# Surrogate-model predictions for known or invented materials (not first-principles results)

crystal & space group & functional & remark & result \\
\hline
a-Al2O3-SiO2-Ta2O5 (molar ratio 51.2:42.5:6.3) & - & ML-HSE06 & a learned potential made the glass & estimated gap with tail states 5.33 eV \\
TbFeSi2 & P21/m & ML-r²SCAN & - & plasma energy in r2SCAN 2.78 eV \\
cubic LiF2 & Fm-3m & ML-PBE0 & without LO-TO splitting & highest zone-center phonon 453 cm-1 \\
monoclinic Sr3(WO3)2I2 & C2 & ML-r²SCAN & - & formation energy -2.46 eV/atom \\